Surrogate-model predictions

formula  functional  remark  result
film of PaN(100) (Fm-3m) on SnF3(110) (Fm-3m)  ML-predicted r2SCAN+rVV10  this method failed a lab check: work of separation  separation work 2.61 J/m²
film of ZrSi2(001) (Cmcm) on CuSbS2(001) (Pnma)  ML-predicted r2SCAN+rVV10  this method failed a lab check: work of separation  separation work 1.41 J/m²
Fm-3m Mg2Si(110) on I4/mmm Na4OI2(001)  ML-predicted r2SCAN+rVV10  -  separation work 0.19 J/m²
film of TiSi2(111) (Fddd) on ZnAs(010) (Pbca)  ML-predicted r2SCAN+rVV10  this method failed a lab check: work of separation  separation work 1.34 J/m²
film of CoSn2(100) (I4/mcm) on Pt(110) (Fm-3m)  ML-predicted r2SCAN+rVV10  -  separation work 3.87 J/m²
film of Ni3P(100) (I-4) on NaRhO2(10-14) (R-3m)  ML-predicted r2SCAN+rVV10  this method failed a lab check: work of separation  separation work 2.02 J/m²
film of Pt6Si5(001) (P21/m) on Ag2F(10-10) (P-3m1)  ML-predicted r2SCAN+rVV10  -  separation work 1.89 J/m²
film of Ba3SnO(100) (Pm-3m) on Nd2O2Se(01-11) (P-3m1)  ML-predicted r2SCAN+rVV10  this method failed a lab check: work of separation  separation work 0.98 J/m²
film of YZn(110) (Pm-3m) on PbCl2(001) (Pnma)  ML-predicted r2SCAN+rVV10  this method failed a lab check: work of separation  separation work 1.31 J/m²
film of Nb5B6(010) (Cmmm) on Bi2Te3(0001) (R-3m)  ML-predicted r2SCAN+rVV10  this method failed a lab check: work of separation  separation work 2.35 J/m²
film of YMg(100) (Pm-3m) on Cu3NbSe4(110) (P-43m)  ML-predicted r2SCAN+rVV10  this method failed a lab check: work of separation  separation work 2.57 J/m²
Pb(001) on C-ended Ti3AlC(001) (antiperovskite structure)  ML-predicted r2SCAN+rVV10  this method has passed no lab check, and failed one on pairs that react  ideal work of separation (W_sep) 1.58 J/m²
Pb(111)–PtSi(011) (MnP structure) interface  ML-predicted r2SCAN+rVV10  this method has passed no lab check, and failed one on pairs that react  ideal work of separation (W_sep) 1.34 J/m²
Pb(001) on LaInO3(010) (orthorhombic perovskite structure)  ML-predicted r2SCAN+rVV10  this method failed a lab check: a work of adhesion's change between two substrates  ideal work of separation (W_sep) 1.76 J/m²
film of SrSn(001) (Cmcm) on In2Si2O7(010) (C2/m)  ML-predicted r2SCAN+rVV10  this method failed a lab check: work of separation  separation work 2.05 J/m²
film of CuInTe2(001) (I-42d) on MgF2(110) (P42/mnm)  ML-predicted r2SCAN+rVV10  -  separation work 0.4 J/m²
film of NdTe(100) (Fm-3m) on Ta2C(01-11) (P-3m1)  ML-predicted r2SCAN+rVV10  -  separation work 1.76 J/m²
film of MnIr(112) (P4/mmm) on NiGe(101) (Pnma)  ML-predicted r2SCAN+rVV10  -  separation work 3.63 J/m²
film of NiAs(10-11) (P63/mmc) on MoSi2(101) (I4/mmm)  ML-predicted r2SCAN+rVV10  -  separation work 2.72 J/m²
P63/mmc Nb2GaC(0001) on R32 Ni3S2(10-11)  ML-predicted r2SCAN+rVV10  -  separation work 3.53 J/m²
film of AuZn(100) (Pm-3m) on Ho(0001) (P63/mmc)  ML-predicted r2SCAN+rVV10  -  separation work 3.34 J/m²
Fm-3m CoSi2(111) on Fm-3m ScN(100)  ML-predicted r2SCAN+rVV10  this method failed a lab check: work of separation  separation work 1.71 J/m²
film of TiAlN2(001) (P4/mmm) [rock salt (100)] on Ru(10-10) (P63/mmc)  ML-predicted r2SCAN+rVV10  -  separation work 3.88 J/m²
film of Ag(110) (Fm-3m) on PtSb(10-10) (P63/mmc)  ML-predicted r2SCAN+rVV10  -  separation work 1.71 J/m²